Machine-learning estimates, not calculations

Formula & Functional & Remark & Work of interfacial separation [J/m^2] \\
\hline
cubic ScSe (100)/cubic BeTe (110) interface & ML-r²SCAN+rVV10 & this method failed a lab check: work of separation & 0.5 \\
Pnnm CuSe2(010) on Im-3m W(110) & ML-r²SCAN+rVV10 & - & 3.24 \\